Approximate values from a learned model for real and hypothetical materials:

ML-r2SCAN+rVV10 gives triclinic C10H6Hf6O3 (P-1) a hole density of states mass of 3.25 m_e.
ML-r2SCAN+rVV10 gives RbAgS (P63/mmc) a hole density of states mass of 1.49 m_e.
ML-r2SCAN predicts that KHgAlF6 (P-31c) has a hole density of states mass of 26.1 m_e.
ML-r2SCAN+U predicts that rhombohedral FeGa2O4 (R-3) has a hole density of states mass of 23.0 m_e.
ML-r2SCAN+rVV10 predicts that monoclinic C12H8Ag2MnN8 (C2/c) has a hole density of states mass of 11.2 m_e.
ML-r2SCAN+rVV10 gives LiPbAt3 (P3m1) a hole density of states mass of 1.94 m_e.
ML-r2SCAN+rVV10 predicts that monoclinic RbIn2TlI4 (P2/m) has a hole density of states mass of 0.63 m_e.
ML-r2SCAN+rVV10 predicts that AsPCl6O2 (P1) has a hole density of states mass of 9.0 m_e.
ML-r2SCAN+rVV10 gives orthorhombic B19H12N2O2 (C222_1) a hole density of states mass of 9.8 m_e.
ML-r2SCAN+rVV10 predicts that monoclinic Rb3K2CsBr6 (C2/m) has a hole density of states mass of 7.0 m_e.
ML-r2SCAN predicts that monoclinic Tl3In13Se21 (Cm) has a hole density of states mass of 4.2 m_e.
ML-r2SCAN+rVV10 predicts that monoclinic Cs2CaHfSe4 (P2/m) has a hole density of states mass of 1.08 m_e.
ML-r2SCAN+rVV10 gives Cs6BrN9Cl2 (P-3m1) a hole density of states mass of 9.4 m_e.
ML-r2SCAN+U+rVV10 gives monoclinic Tl2InPuBr6 (P2_1/c) a hole density of states mass of 3.25 m_e.
ML-r2SCAN gives monoclinic BaTbF5 (C2/c) a hole density of states mass of 10.0 m_e.
ML-r2SCAN+rVV10 gives orthorhombic Cs2CuVS4 (Fddd) a hole density of states mass of 5.0 m_e.